# Neural-network predictions for known or invented materials (not simulated directly)

ordered Ba0.5Ca0.5ZrO3 (#11) (absolute temperature 300 K) was studied in ML-r²SCAN, where its lattice thermal conductivity without isotope scattering equals 2.68 W/(m·K).
Within ML-HSE06, Se_P in Al8In24AsP31 (#160) (remark: further charges may be stable) is found to have a (+/0) defect level above the top of the valence band of 1.91 eV.
Within ML-r²SCAN and HSE06, CaNi2Si2O7 (#113) is found to have a static dielectric constant κ of 8.4.
Neutral V_Ba in Sn2Ba3O7 (#63) (Ba-rich regime) was studied in ML-r²SCAN, where its E_f equals 9.19 eV.
InHf2N (#194) was studied in ML-r²SCAN, where its α_V/3 at room temperature equals 8.0 ppm/K.
Cs5TlBr6 (Pmna) was studied in ML-r²SCAN+rVV10, where its heat of formation equals -1.85 eV/atom.
Within ML-r²SCAN, amorphous 56.2Al2O3–32.8TeO2–10.9TiO2 (mol%) (remark: a learned potential made the glass) is found to have a formation energy per atom of -2.75 eV/atom.
Within an ML model of the study of a defect (r²SCAN, against HSE06's band edges, with one trapped carrier's self-interaction removed), interstitial H in InBO3 (R-3c) (remark: further charges may be stable) is found to have an E_form (mid-gap Fermi level, growth conditions favoring the defect) of 0.75 eV.
A dilute Cr solute in Rh (Fm-3m) was studied in ML-r²SCAN, where its ΔH_sol (elemental solute reference) equals -0.57 eV.
Cd2SiO4 (#121) was studied in ML-B3LYP, where its static dielectric constant κ equals 7.3.
Within ML-r²SCAN, a (0001)-oriented CuMg6Li4Br17 surface (#166) is found to have a VBM depth below vacuum of 5.62 eV.
In6Hf2C3Se2 (#166) was studied in ML-r²SCAN+rVV10, where its heat of formation equals -0.44 eV/atom.
Within ML-HSE06, Bi3In2Ca2 (#12) is found to have an estimated E_g of 0.00 eV.
Within ML-r²SCAN+rVV10, potassium (110) bonded to Ti-terminated Ti2GaC (0001) (211 MAX structure) (remark: this method failed a lab check) is found to have an ideal work of separation (W_sep) of 1.11 J/m2.
K2TiO3 (C2/c) was studied in ML-r²SCAN, where its static dielectric constant κ equals 9.9.
A neutral V vacancy in V15S19 (P63/m) (V-rich) was studied in ML-r²SCAN, where its E_f equals 2.08 eV.